Neural-network predictions for possibly hypothetical materials:

We ran ML-r2SCAN on Ga29Ni6 in P-1, No. 2 and found that its C44 is 44.9 GPa.

When Y2MgO4 in Cmce is calculated with ML-r2SCAN, the electronic polarisability is 10.0 Å³ per formula unit.

When AtClNa6O2 in P3m1, No. 156 is calculated with ML-r2SCAN+rVV10 shifted to the HSE06 gap, the threshold energy for direct absorption of 1 per micrometer is 2.73 eV.

When Sn vacancy in Hf7SnO16 in P1 (in the growth that favours it most) is calculated with ML-r2SCAN with HSE06 band edges (remark: further charges may be stable), the E_f(q = 0, EF = E_VBM) is 6.35 eV.